Estimates for ideal, clean interfaces

an orthorhombic Pb<sub>2</sub>OClF(001)/pyrite-type PtAs<sub>2</sub>(100) stack was studied in ML-estimated r²SCAN+rVV10, where its ideal work of separation equals 0.66 J/m².
Within ML-estimated r²SCAN+rVV10, Fm-3m Rb2PtCl6(111) on Pnma SrZnO2(001) is found to have an ideal work of separation of 0.7 J/m².
a fcc Cu(110)/orthorhombic InSbS<sub>3</sub>(001) stack was studied in ML-estimated r²SCAN+rVV10 (remark: this method failed a lab check: work of separation), where its ideal work of separation equals 1.5 J/m².
P6/mmm AlB2(10-11) on C2/m As2Te3(100) was studied in ML-estimated r²SCAN+rVV10 (remark: this method failed a lab check: work of separation), where its ideal work of separation equals 0.42 J/m².